Crystal & Symmetry & Theory & Result \\
\hline
rhombohedral MgCN2(01-12)/rhombohedral AlF3(01-12) heterojunction & - & ML-r2SCAN+rVV10 with HSE06 band edges & conduction band offset Ec(MgCN2) − Ec(AlF3) -0.48 eV \\
Ba2PaP3 & C2/m & ML-r²SCAN & band gap Eg neglecting spin-orbit coupling (r2SCAN) 0.92 eV \\
Co3Rh5 & Cmmm & ML-r²SCAN & volume magnetization μ0M 1.145 T \\
AgCa6Ga4Pd7 & Cm & ML-r²SCAN & intensity reflection coefficient at 450 nm 47.7 % \\
Ca3Ni2P4Si2 & P-3m1 & ML-r²SCAN & ε2 at 633 nm 8.0 \\
La2NiO8 & C2/m & ML-HSE & predicted Eg^dir 2.43 eV \\
CuIn2O5Sc & Cmc21 & ML-r²SCAN & band gap Eg neglecting spin-orbit coupling (r2SCAN) 0.58 eV \\
CrWSeS3 & Pm & ML-r2SCAN+rVV10 & Debye temperature TD 285 K \\